Machine-learning estimates, not calculations

Within estimated r²SCAN+rVV10, a hexagonal LaCu$_{2}$ (0001)/rhombohedral YOF (0001) junction (remark: this method failed a lab check: work of separation) is found to have a separation work of 0.65 J/m2.